Similarly, the ML-estimated band gap of Eu0.94Ba0.06Mg2Sb2 is 0.12 eV. Similarly, the ML-estimated elastic constant C33 of Y0.74Al0.26N is 285 gigapascals. Similarly, the ML-estimated Debye temperature of TaSnTe2 is 162 K. Similarly, the ML-estimated linear thermal expansion coefficient of YLuFe17N3.1 is 9.3 10⁻⁶/K. Similarly, the ML-estimated thermal conductivity of Eu0.95Zn2As0.03P1.97 is 4.54 W/mK. Similarly, the ML-estimated Debye temperature of ScNiAl2 is 578 K. Similarly, the ML-estimated volume per atom of Sb4CdTe7 is 32 Å³. Similarly, the ML-estimated c-axis lattice constant of tetragonal RbEu2H3O (I4/mmm, tetragonal) is 14.3 Å.